# Approximate values from a learned model (not first-principles results)

Calculations on the (201) surface of SrAgPO4 [Cmcm] (from the bulk band edges) with ML-HSE06 yield an ionization potential of 6.38 eV. Calculations on titanium containing dissolved antimony at 500 kelvin with ML-r2SCAN yield a free energy change per solute atom on segregation from the bulk to grain boundaries of -0.32 eV. Calculations on rhombohedral Ca4B2O [R-3m] with ML-r2SCAN yield a Drude plasma frequency of 2.92 eV. Calculations on tetragonal Li2Mg7SnTe3Se7 [I-4] with ML-r²SCAN+rVV10 yield a ΔHf of -1.18 eV/atom. With ML-r²SCAN+rVV10, we obtain for triclinic BaAg5S4 [P-1] a Drude plasma frequency of 1.58 eV. Calculations on a (010) slab of monoclinic CaSi(VO4)2 [C2/m] (from the bulk band edges) with ML-HSE06 yield an ionization potential of 9.45 eV. With ML-r²SCAN, quasi-harmonic to first order, we obtain for NaScSi2B2Pb2O13 [R3] a mean linear thermal expansion coefficient at 300 K from r2SCAN of 5.2 ×10⁻⁶ K⁻¹. Calculations on a (001) slab of orthorhombic Nd2TeO6 [P212121] (from the bulk band edges) with ML-HSE06 (remark: 4f levels left out) yield an ionization potential of 6.92 eV.